# Approximate values from a learned model for possibly hypothetical materials (not first-principles results)

a-ZrO₂/Os₃Ti interface / ML-r²SCAN (remark: a learned potential made the glass) / work of separation W_sep without relaxation: 3.22 J m-2
TaTc on amorphous ZrO2 with 4.5 O/nm² between them / ML-r²SCAN (remark: a learned potential made the glass) / work of separation W_sep without relaxation: 3.49 J m-2
a-ZrO₂/Sb₃Ti interface / ML-r²SCAN (remark: a learned potential made the glass) / work of separation W_sep without relaxation: 0.87 J m-2
a-HfO₂/crystalline CdNiC₂ interface / ML-r²SCAN (remark: a learned potential made the glass) / work of separation W_sep without relaxation: 1.31 J m-2
a-ZrO₂/largely disordered Mn₃Ir interface, with 2 interfacial O atoms per nm² / ML-r²SCAN (remark: a learned potential made the glass) / work of separation W_sep without relaxation: 2.95 J m-2
a-ZrO₂/Re₃Ru interface, with 7 interfacial O atoms per nm² / ML-r²SCAN (remark: a learned potential made the glass) / work of separation W_sep without relaxation: 2.42 J m-2
a-ZrO₂/crystalline Ta₃NbC₄ interface / ML-r²SCAN (remark: a learned potential made the glass) / work of separation W_sep without relaxation: 2.01 J m-2
a-HfO₂/Ca₃Os interface / ML-r²SCAN (remark: a learned potential made the glass) / work of separation W_sep without relaxation: 2.73 J m-2